HfRu contact on InAlAs2 (001) by ML-r2SCAN -> interface energy 0.99 J/m²